Estimates, from a fitted model

# ML-estimated point of fusion [K]; ML-estimated volume per atom [Å³ per atom]; ML-estimated hardness [GPa]; ML-estimated bulk modulus [GPa]
Cs2Zr3CdSe8 = 1400 30.3 2.1 30.7
ZrCdGeSe₄ = 1100 24.9 1.9 45.0
Al-Pd compound AlPd₃ = 1600 14.33 3.5 173
aluminum silicide (AlSi) = 960 18.38 5.4 83
LaO = 2700 17.13 5.0 129
Co2Pd = 1600 12.40 1.9 189
nickel vanadium germanide (NiVGe) = 1500 12.97 4.9 163
SrV2CoO7 = 1400 13.01 5.4 66
La-Cr compound LaCr₂ = 1300 19.84 3.2 68
Hf-Ti compound HfTi₂ = 1900 19.28 2.8 103
SI = 350 34.6 0.55 9.1
gallium copper fluoride (Ga₂CuF₈) = 970 12.00 4.1 41.9
ScSb3 (R-3m) = 1100 25.5 2.1 56
praseodymium tin sulfide (Pr₂Sn₂S₇) = 1400 22.4 3.0 69
BiTeF = 880 25.6 1.4 35.5
Ho₃BiTeI₁₀ = 980 40.5 1.0 17.1
yttrium nickel iodide (Y₂NiI₈) = 870 38.2 1.1 13.5
K8CeNd2SO8 = 1300 21.3 2.3 45.0
beryllium magnesium oxide (Be₀.₀₅Mg₀.₉₅O) = 2700 9.21 9 164
La3Zr5Ir3 = 1500 24.0 4.4 83
Ca₃TlBr₆Cl₃ = 770 32.0 0.68 18.6
K2B2S9Sb2 = 790 24.1 1.4 18.3
samarium magnesium vanadium oxide (SmMg₂V₄O₉) = 2100 11.00 11 158
lutetium(III) selenide = 2000 27.0 2.9 55